Estimates from a network trained on simulations

Compound & Space group & Case & Method & Remark & Result \\
\hline
amorphous Hf71Zr19Si10 oxide & - & - & ML-r2SCAN+rVV10 & a learned potential made the glass & ρ 8.04 g/cm^3 \\
Hg$_{3}$Ga$_{2}$Be$_{3}$S$_{9}$ & R3m, No. 160 & - & ML-r2SCAN+rVV10, without spin-orbit coupling, averaged at 300 K, over all directions & - & average hole effective mass 1.01 m_0 \\
HgBaNaSb & C2/m, No. 12 & - & ML-r2SCAN & - & ε$_{∞}$ (r2SCAN) 15.5 \\
TaPt$_{3}$ deposited on diamond(100) & - & - & ML-r2SCAN with HSE06 band edges & this method failed a lab check & barrier height Φ$_{Bn}$ 4.30 eV \\
IrCaRbH$_{6}$ & F$\bar{4}$3m, No. 216 & - & ML-r2SCAN & without LO-TO splitting & highest optical phonon frequency at Γ 2030 cm^-1 \\
Mg$_{5}$CaSe$_{6}$(111) surface & C2/m, No. 12 & from the bulk band edges & ML-r2SCAN & - & IP 5.28 eV \\
non-crystalline In$_{0.54}$Mg$_{0.37}$Zn$_{0.09}$O$_{1.27}$ & - & - & ML-r2SCAN+rVV10 & a learned potential made the glass & formation energy -2.09 eV/atom \\
AgSc$_{3}$ & P6$_{3}$/mmc, No. 194 & - & ML-r2SCAN & - & G-modulus 29.8 GPa \\
Cu$_{4}$Zr$_{3}$La$_{3}$Ge$_{3}$N$_{4}$ & P$\bar{1}$, No. 2 & - & ML-r2SCAN & - & E$_{form}$ -1.08 eV/atom \\
SnK$_{2}$P$_{2}$S$_{6}$(0001) surface & P$\bar{3}$, No. 147 & from the bulk band edges & ML-r2SCAN+rVV10 & - & IP 4.28 eV \\
LiMg2Au & Fm-3m & (210) surface & ML-r2SCAN & - & E$_{vac}$ − E$_{F}$ 3.45 eV \\
non-crystalline tantalum aluminum oxynitride (Ta$_{0.55}$Al$_{0.45}$O$_{1.441}$N$_{0.406}$) & - & - & ML-r2SCAN+rVV10 & a learned potential made the glass & ρ 6.67 g/cm^3 \\
NiCo$_{12}$VTi$_{10}$ & P$\bar{6}$c2, No. 188 & - & ML-r2SCAN & - & G-modulus 78 GPa \\
HgYCsTe$_{3}$ & Cmcm, No. 63 & T/K = 300 & ML-r2SCAN+rVV10 & - & κ$_{L}$ (isotopically pure) 0.77 W/(m K) \\
Mo & Im-3m & dilute W solute & ML-r2SCAN & - & impurity solution energy relative to its pure element -0.18 eV \\
amorphous Si62Zn38 oxide & - & - & ML-r2SCAN+rVV10 & a learned potential made the glass & Young's modulus 65 GPa \\
MnSi11Ge & P6222 & - & ML-r2SCAN & - & average linear thermal expansion coefficient at 300 K 6.6 ppm/°C \\
tetragonal CuGaSe$_{2}$(101)/orthorhombic FeP$_{2}$(101) heterojunction & - & - & ML-r2SCAN+rVV10 with HSE06 band edges & - & valence band offset (CuGaSe$_{2}$ relative to FeP$_{2}$) -0.02 eV \\
BiCu$_{2}$Rb$_{4}$As & Amm2, No. 38 & - & ML-HSE06 & - & predicted energy band gap 1.66 eV \\
interface of Al$_{0.4375}$In$_{0.5625}$Sb with Ga$_{0.0625}$In$_{0.9375}$As, (001) orientation, at the in-plane lattice constant of InP & - & - & ML-HSE06 + SOC & this method failed a lab check & valence band offset (In$_{0.5625}$Al$_{0.4375}$Sb relative to In$_{0.9375}$Ga$_{0.0625}$As) 0.75 eV \\
La(111)/LiAlO$_{2}$(100) & - & - & ML-r2SCAN+rVV10 with HSE06 band edges & - & barrier height Φ$_{Bn}$ 1.31 eV \\
NbTaGeP3 & P4mm & (110) surface & ML-r2SCAN & - & specific surface energy 1.46 J/m2 \\
Co$_{2}$Zn$_{2}$AlAsO$_{6}$ & C2/c, No. 15 & - & ML-r2SCAN & - & E$_{form}$ -1.64 eV/atom \\
amorphous SiO2/HfO2 with an oxide layer of 75% Sc and 25% Lu & - & - & ML-r2SCAN & a learned potential made the glass; this method failed a lab check; the HfO2 is largely crystalline & threshold voltage shift -0.145 V \\